Surrogate-model predictions for possibly hypothetical materials (not first-principles results).

crystal; space group; functional; hole effective mass m_h* [mₑ]
Sr2CdSbAs; Cmc21; ML-r²SCAN+rVV10; 0.4